Wherever a method is named below, the value is a machine-learned estimate of what it would give, not a calculation or measurement. Some random noise has been added.

If surrogate hybrid DFT (HSE06) is used for a complex of one vacancy and one P and three Zn on adjoining lattice sites in diamond cubic Si (Fd-3m) (remark: all defects neutral), the resulting overall binding energy is 6.8 eV.
With the surrogate hybrid DFT (HSE06) functional, the complex binding energy (neutral defects, positive if bound) for the C–Ag complex (C_Sc–Ag_i) in cubic Sc2O3 (Ia-3, #206) works out to 2.34 eV.
For reference, the surrogate hybrid DFT (HSE06) interstitial binding energy (relative to the existing neutral cluster and a distant neutral interstitial, positive if bound) for the F interstitial added to a vacant site bordered by three S in substitutional positions in diamond-cubic Ge (Fd-3m) is 2.1 eV.
Method: surrogate DFT (r2SCAN); property: best-site segregation energy; structure: B substituting for Ge at the boundary between Ge(111) and a film of Pd₂Si (remark: an idealized interface); value: -0.5 eV.
This section concerns Be on the Si sublattice where CaGe₂ meets Si(111) (remark: an idealized interface), whose interfacial dopant segregation energy in surrogate DFT (r2SCAN) is -0.85 eV.
Here the association energy for neutral defects (energy released on pairing) for a pair made of a substitutional calcium impurity and nitrogen at an interstitial site (Ca_Ge–N_i) in germanium (Ge) is given by surrogate hybrid DFT (HSE06) as about 1.9 eV.
Next is the Au_i defect bound to a vacancy with three C on neighbouring lattice sites in germanium (remark: all defects neutral), where surrogate hybrid DFT (HSE06) puts the stepwise interstitial binding energy at 4.4 eV.
Turning to the Pd(001)/PdCoO₂(011̄2) boundary decorated with 10.2 Zr atoms per square nanometre (remark: this method has passed no lab check, and failed one on pairs that react), the surrogate r2SCAN+rVV10 relaxed work of separation (cost per unit area of detaching the film, with the impurity on the more favourable face) amounts to 3.3 J m-2.
The value we adopt for the surrogate hybrid DFT (HSE06) binding energy (positive if they attract) (between neutral defects) of sodium at an interstitial site adjacent to substitutional bromine in diamond (C) is 0.8 eV.
